monoclinic PbTi₃O₇(100)/monoclinic Ba₂Bi₂O₅(101̄) heterojunction
functional: ML-r2SCAN+rVV10 with HSE06 band edges
E_v(film) - E_v(substrate): -0.4 eV

cubic magnesium aluminate (110)/cubic silver hexafluoroantimonate (100) heterojunction
functional: ML-r2SCAN+rVV10 with HSE06 band edges
E_v(film) - E_v(substrate): 1.0 eV

cubic potassium bromide (100)/cubic strontium titanate (100) heterojunction
functional: ML-r2SCAN+rVV10 with HSE06 band edges
E_v(film) - E_v(substrate): 0.4 eV

Fm-3m CeO2(111) on Fddd Ag2SO4(001), fit 2
functional: ML-r2SCAN+rVV10 with HSE06 band edges
E_v(film) - E_v(substrate): -0.8 eV

cubic magnesium aluminate (110)/rhombohedral lanthanum aluminate (011̄2) heterojunction
functional: ML-r2SCAN+rVV10 with HSE06 band edges
E_v(film) - E_v(substrate): -1.4 eV

cubic sodium fluoride (100)/tetragonal RuIn₃(101) heterojunction
functional: ML-r2SCAN+rVV10 with HSE06 band edges
E_v(film) - E_v(substrate): -5.5 eV

cubic zinc selenide (111)A/hexagonal molybdenum ditelluride (0001) heterojunction
functional: ML-r2SCAN+rVV10 with HSE06 band edges
E_v(film) - E_v(substrate): 0.0 eV

rhombohedral RbYS₂(101̄4)/monoclinic gallium oxide (100) heterojunction
functional: ML-r2SCAN+rVV10 with HSE06 band edges
E_v(film) - E_v(substrate): 2.2 eV